Neural-network predictions for known or invented materials (not simulated directly).

Mn4ZnGa7S12 in No. 71 by ML-r2SCAN -> estimated bandgap energy 0.04 eV
junction between Y0.5Bi0.5GaO3 and K0.5Na0.5SbO3 on a (001) LaScO3 substrate by an ML model of a dielectric-dependent hybrid + SOC (remark: this method failed a lab check) -> electron barrier from the first layer into the second layer -3.15 eV
Na3Hf2AgP4O16 in No. 146, neutral missing O atom (v_O), μ_O at the O-rich limit by ML-r2SCAN -> formation energy E_f 4.51 eV
CaPt5 (20-21) in No. 191 by ML-r2SCAN -> workfunction 4.57 eV
ZnCu11Ag3Mo (1 1 0) in No. 59 by ML-r2SCAN -> workfunction 4.51 eV
ZrIr3 on a CdTe(001) substrate by ML-r2SCAN -> specific interfacial energy 0.92 J/m²
CaGaO(BO3) in No. 37, Be at the B position (Be_B) by ML-r²SCAN with HSE06 band edges (remark: further charges may be stable) -> trap level E_t − E_v (0/1-) 1.85 eV
MoSn15P31Co16N in No. 187 by ML-r2SCAN -> shear modulus of elasticity 71 GPa